Values estimated by a neural network for possibly hypothetical materials (not first-principles results):

With ML-r²SCAN, we obtain for As3 Be2 Ca2 (C2/m) a total (electronic + ionic) dielectric constant of 16.4.

Calculations on a film of NiAl(110) on TiAl-ended Ti₃AlN(001) with ML-r2SCAN+rVV10 (remark: this method failed a lab check) yield an interfacial work of separation of 3.04 J/m2.

Calculations on I41md NbAs(001) on P2/c ScNbO4(010) with ML-r2SCAN+rVV10 (remark: this method failed a lab check) yield an interfacial work of separation of 2.30 J/m2.

Calculations on the (11-20) surface of Au1 Nb4 Te8 (R-3m) with ML-RPBE yield an OH adsorption energy (RPBE) of -0.90 eV.

With ML-r2SCAN+rVV10, we obtain for a two-layer MgGa₂Se₄ slab (remark: this method failed a lab check) a work of adhesion of 0.246 J/m2.

Calculations on cubic Pd₃Sn(110) on top of monoclinic MoO₂(100), coincidence cell 3 with ML-r2SCAN+rVV10 (remark: this method failed a lab check) yield an interfacial work of separation of 1.72 J/m2.

With ML-r²SCAN, we obtain for AlN(0001) contacted by GdB₆ an areal energy density of the interface of 2.14 J/m2.

Calculations on amorphous Ni₅₂Al₂₆B₂₂ (at.%) with ML-r²SCAN (remark: a learned potential made the glass) yield a formation energy of -0.32 eV atom⁻¹.